# Estimates from a network trained on simulations for materials that may not exist (not calculations)

When AgZn2AsSe4 in P-42m, No. 111 is calculated with ML-hybrid DFT (HSE06), the predicted min. direct gap is 1.4 eV. When TlC4N4H2 in P1 is calculated with ML-DFT (r2SCAN), the predicted min. direct gap is 3.0 eV. When K2B3N4H in P21/c is calculated with ML-hybrid DFT (HSE06), the predicted min. direct gap is 4.0 eV. We ran ML-hybrid DFT (HSE06) on C12H20In2O2S in P2_1, No. 4 and found that its predicted min. direct gap is 4.3 eV. When BeSnO2 in P1, No. 1 is calculated with ML-DFT (r2SCAN), the predicted min. direct gap is 1.8 eV. We ran ML-hybrid DFT (HSE06) on AgPtO(AsO4) in C2/c, No. 15 and found that its predicted min. direct gap is 1.4 eV. We ran ML-DFT (r2SCAN) on CaCdO2 in P3_121, No. 152 and found that its predicted min. direct gap is 2.0 eV. When C18H24N2O4Pd in P-1, No. 2 is calculated with ML-hybrid DFT (HSE06), the predicted min. direct gap is 4.0 eV. We ran ML-r2SCAN+rVV10 on Rb2CoCrSe4 in Fddd, No. 70 and found that its predicted min. direct gap is 0.3 eV. When NaZnGaTe3 in Cm, No. 8 is calculated with ML-hybrid DFT (HSE06), the predicted min. direct gap is 1.6 eV. When K6Bi5ReOCl4F30 in P1 is calculated with ML-hybrid DFT (HSE06), the predicted min. direct gap is 2.4 eV. When Rb2Mg2RhSb3O12 in P-4, No. 81 is calculated with ML-DFT-PBEsol, the predicted min. direct gap is 1.2 eV. We ran ML-DFT (r2SCAN) on TaZn2SbO7 in P4/nmm, No. 129 and found that its predicted min. direct gap is 2.6 eV. When BaAu2F8 in I-4, No. 82 is calculated with ML-hybrid DFT (HSE06), the predicted min. direct gap is 4.8 eV. We ran ML-r2SCAN+rVV10 on NaAl2SnP3 in R3m, No. 160 and found that its predicted min. direct gap is 1.8 eV. We ran ML-hybrid DFT (HSE06) on C4H16Cl4CuS2O2 in C2/c, No. 15 and found that its predicted min. direct gap is 3.1 eV. When Cs5EuY4Se2S8 in P31m is calculated with ML-hybrid DFT (HSE06), the predicted min. direct gap is 1.2 eV. We ran ML-DFT (r2SCAN) on La3InO4Cl4 in Pmm2, No. 25 and found that its predicted min. direct gap is 4.0 eV. We ran ML-hybrid DFT (HSE06) on RaSr(SeO4)2 in R-3, No. 148 and found that its predicted min. direct gap is 6.1 eV. We ran ML-DFT-PBEsol on La2MnO5 in Cc, No. 9 and found that its predicted min. direct gap is 1.1 eV. We ran ML-DFT (r2SCAN) on He2Zr3Al3Si2As3O22 in Cc, No. 9 and found that its predicted min. direct gap is 4.3 eV. We ran ML-hybrid DFT (HSE06) on K2Rb5O2Cl3 in I4/mmm, No. 139 and found that its predicted min. direct gap is 2.0 eV. When Ba2AcNpO6 in P2_1/c, No. 14 is calculated with ML-r2SCAN+U+rVV10, the predicted min. direct gap is 1.9 eV. We ran ML-hybrid DFT (HSE06) on Ta2VSe2O4 in Cm and found that its predicted min. direct gap is 1.7 eV. When Cs5K2Rb3Bi10 in P2_1/m, No. 11 is calculated with ML-r2SCAN+rVV10, the predicted min. direct gap is 0.6 eV. When Rb2Hg2HfBr8 in C2/m is calculated with ML-r2SCAN+rVV10, the predicted min. direct gap is 2.7 eV. When SrB3O6 in P1, No. 1 is calculated with ML-r2SCAN+U, the predicted min. direct gap is 1.6 eV. When Ge10H13BiMn2O2 in P-1, No. 2 is calculated with ML-r2SCAN+rVV10, the predicted min. direct gap is 1.2 eV. We ran ML-DFT (r2SCAN) on Na3Y3ZrSe8 in R-3m, No. 166 and found that its predicted min. direct gap is 1.7 eV. We ran ML-r2SCAN+rVV10 on Rb2PaSiTe4 in P2/m, No. 10 and found that its predicted min. direct gap is 0.7 eV. When Bi2OTe2 in C2/m is calculated with ML-r2SCAN+rVV10, the predicted min. direct gap is 0.8 eV. We ran ML-r2SCANh on RaSnO3 in R3m, No. 160 and found that its predicted min. direct gap is 2.7 eV.